A fitted model's guesses for possibly hypothetical materials

We ran ML-DFT (r2SCAN) on AgScGeO5 (C2/c, monoclinic) and found that its predicted lowest direct bandgap is 1.03 eV.
When ordered KGaTe1.5S0.5 (C2, monoclinic) is calculated with ML-r2SCAN+rVV10 and r2SCAN, the E_bind of the hole polaron is 33 meV.
When ordered BaSc2Al1.5Ga12.5Zn9 (Cmcm, orthorhombic) is calculated with ML-DFT (r2SCAN), the first (lowest) plasmon energy is 13.2 eV.
We ran ML-DFT (r2SCAN) on CsGdTe2O8 (C2/c) and found that its volume scaling exponent of the magnetic moment is -0.02.